Estimated by a model fitted to DFT

Im-3m W(110) on Pa-3 PdSb2(110); surrogate r2SCAN+rVV10; W$_{sep}$ 3.48 J m-2
Fm-3m Ni(110) on I-42m Cu2CdGeTe4(001); surrogate r2SCAN+rVV10 (remark: this method failed a lab check: work of separation); W$_{sep}$ 1.91 J m-2
CdGeAs$_2$ (100) (I-42d) grown on ZrOS (100) (P2$_1$3); surrogate r2SCAN+rVV10; W$_{sep}$ 1.8 J m-2
W (110)–TiSi (110) (FeB structure) interface; surrogate r2SCAN+rVV10 (remark: this method has passed no lab check, and failed one on pairs that react); W$_{sep}$ 3.91 J m-2
Tc (10-10) (P6$_3$/mmc) grown on PtSi (100) (Pnma); surrogate r2SCAN+rVV10; W$_{sep}$ 3.84 J m-2
CoSi$_2$ (110) (Fm-3m) grown on TiRu (111) (Pm-3m); surrogate r2SCAN+rVV10; W$_{sep}$ 4.42 J m-2
Ca(001) on TiO2-ended BaTiO3(001) (cubic perovskite structure); surrogate r2SCAN+rVV10 (remark: this method failed a lab check: a work of adhesion's change between two substrates); W$_{sep}$ 2.63 J m-2
Im-3m W(110) on Fm-3m SnTe(100); surrogate r2SCAN+rVV10 (remark: this method failed a lab check: work of separation); W$_{sep}$ 2.4 J m-2
Pm-3n V3Sb(110) on R3c BiFeO3(11-20); surrogate r2SCAN+rVV10 (remark: this method failed a lab check: work of separation); W$_{sep}$ 4.51 J m-2
Ag$_3$AsS$_3$ (11-20) (R3c) grown on TiO$_2$ (110) (P4$_2$/mnm); surrogate r2SCAN+rVV10; W$_{sep}$ 0.58 J m-2
LaCrO3 (110)/trigonal GeO2 (10-10) stack; surrogate r2SCAN+rVV10; W$_{sep}$ 2.5 J m-2
BeS (110) (F-43m) grown on Sr$_4$P$_2$O (001) (I4/mmm); surrogate r2SCAN+rVV10; W$_{sep}$ 0.95 J m-2
CaI$_2$ (0001) (P-3m1) grown on Ag$_5$SbS$_4$ (010) (Cmc2$_1$); surrogate r2SCAN+rVV10; W$_{sep}$ 0.18 J m-2
Nb (100) (Im-3m) grown on Mo$_3$Te$_4$ (10-11) (R-3); surrogate r2SCAN+rVV10; W$_{sep}$ 2.34 J m-2
RbIO$_3$ (11-20) (R3m) grown on ZrO$_2$ (110) (Fm-3m); surrogate r2SCAN+rVV10; W$_{sep}$ 1.2 J m-2
HgPo (100) (Fm-3m) grown on ThGe (100) (Fm-3m); surrogate r2SCAN+rVV10; W$_{sep}$ 1.4 J m-2
Ba$_2$SnO$_4$ (001) (I4/mmm) grown on RuAl$_2$ (001) (Fddd); surrogate r2SCAN+rVV10; W$_{sep}$ 0.88 J m-2
ZrB$_{12}$ (111) (Fm-3m) grown on Mg$_4$Nb$_2$O$_9$ (0001) (P-3c1); surrogate r2SCAN+rVV10 (remark: this method failed a lab check: work of separation); W$_{sep}$ 1.14 J m-2
WSi$_2$ (110) (I4/mmm) grown on W (110) (Im-3m); surrogate r2SCAN+rVV10; W$_{sep}$ 5.26 J m-2
Sn (110) (I4$_1$/amd) grown on WS$_2$ (0001) (P6$_3$/mmc); surrogate r2SCAN+rVV10 (remark: this method failed a lab check: work of separation); W$_{sep}$ 0.37 J m-2
Ti$_3$InN (100) (Pm-3m) grown on KDyS$_2$ (0001) (R-3m); surrogate r2SCAN+rVV10 (remark: this method failed a lab check: work of separation); W$_{sep}$ 0.34 J m-2
NbGe$_2$ (0001) (P6$_2$22) grown on CaF$_2$ (111) (Fm-3m); surrogate r2SCAN+rVV10 (remark: this method failed a lab check: work of separation); W$_{sep}$ 0.65 J m-2
YbHg (100) (Pm-3m) grown on CuAlS$_2$ (101) (I-42d); surrogate r2SCAN+rVV10 (remark: this method failed a lab check: work of separation); W$_{sep}$ 1.83 J m-2
SrWO$_4$ (112) (I4$_1$/a) grown on YF$_3$ (101) (Pnma); surrogate r2SCAN+rVV10; W$_{sep}$ 1.18 J m-2